{"compound": "Ba4ZrO6", "space_group": "I4/mmm, tetragonal", "method": "ML-r2SCAN shifted to the HSE06 gap", "zero-frequency electronic refractive index": 1.96}
{"compound": "RaSrOsO6", "space_group": "P312, trigonal", "method": "ML-r2SCAN shifted to the HSE06 gap", "zero-frequency electronic refractive index": 2.23}
{"compound": "CaMgPH", "space_group": "P3m1, trigonal", "method": "ML-r2SCAN shifted to the HSE06 gap", "zero-frequency electronic refractive index": 2.50}
{"compound": "Cs3RbNb3VSb8O32", "space_group": "P2_1, monoclinic", "method": "ML-r2SCAN shifted to the HSE06 gap", "zero-frequency electronic refractive index": 1.94}